Crystal	Space group	System	Method	Remark	Result
P4/nmm SmSF(001)/Fd-3m La$_2$Zr$_2$O$_7$(110) interface	-	-	ML-r2SCAN+rVV10 with HSE06 band edges	4f levels left out	valence band offset ΔE$_v$ (positive if lower in La$_2$Zr$_2$O$_7$) 0.92 eV
Bi1 O64 V15 Zn24	#8	-	ML-HSE	-	high-frequency relative permittivity 4.04
Ag2 Ge1 Mn1 Te4	#121	-	ML-r2SCAN+rVV10	-	hole effective mass 0.65 m_0
Ca1 La1 Mn1 O6 Y1	#7	neutral O vacancy (V$_{O}$), O-rich	ML-r²SCAN	-	E$_{form}$ 4.01 eV